Estimates, from a fitted model

For each compound: ML-estimated formation enthalpy [eV/atom]; ML-estimated incompressibility [GPa]
CZn2 = 0.15 142
cadmium nitride = 0.25 112
K0.85Cs0.15B5.67 = -0.15 125
Mo4Na5O16Yb = -2.37 55
F3NiTl = -2.09 82
Be14PdSm = -0.21 121
Cr2Cu3 = 0.11 131
AgCo2O4 = -0.99 155
AsILi6O5 = -2.03 53
SBr4 = -0.13 8.6
MoN3O22SiTa9 = -2.74 191
Cs3IrLiO4 (space group C2/c) = -1.50 33.0
chromium diselenide = -0.63 42.8
CuIn2Sb = -0.07 59
BaLi = -0.04 9.8
CoGeS0.1O2.9 = -1.69 130
PtSe0.983S0.06 = -0.34 105
F6FeGaH3N = -1.95 47.3
AgF4Y = -3.32 87
NaBr2AsO3 = -1.24 21.1
Li3InP2 = -0.71 45.8
LaGa0.37Ni4.63 = -0.30 135
hafnium tetrabromide = -1.58 11.7
H8MgO8Se = -1.26 29.6